non-crystalline W0.54B0.3Si0.16 was studied in ML-r2SCAN (remark: a learned potential made the glass; the modulus is about 15% above a fully relaxed glass's), where its modulus of elasticity equals 267 GPa.
Within ML-r2SCAN+rVV10, amorphous N57Hf43 at 2.686 g/cm³ (remark: a learned potential made the glass) is found to have a modulus of elasticity of 234 GPa.
Within ML-r2SCAN+rVV10, non-crystalline zirconium strontium silicon oxynitride (Zr0.53Sr0.33Si0.14O1.386N0.189) (remark: a learned potential made the glass) is found to have a modulus of elasticity of 91 GPa.
non-crystalline Zn0.65Te0.18Ga0.09Sn0.08O1.3 was studied in ML-r2SCAN+rVV10 (remark: a learned potential made the glass), where its modulus of elasticity equals 84 GPa.
Within ML-r2SCAN+rVV10, non-crystalline aluminum hafnium oxynitride (Al0.75Hf0.25O0.681N0.629) (remark: a learned potential made the glass) is found to have a modulus of elasticity of 180 GPa.
Within ML-r2SCAN+rVV10, non-crystalline aluminum silicon titanium oxynitride (Al0.61Si0.21Ti0.18O1.385N0.207) (remark: a learned potential made the glass) is found to have a modulus of elasticity of 142 GPa.
non-crystalline Hf0.52Mg0.29Zr0.15Ti0.04O1.71 was studied in ML-r2SCAN+rVV10 (remark: a learned potential made the glass), where its modulus of elasticity equals 141 GPa.
Within ML-r2SCAN+rVV10, non-crystalline Te0.77Mg0.23 (remark: a learned potential made the glass) is found to have a modulus of elasticity of 24.9 GPa.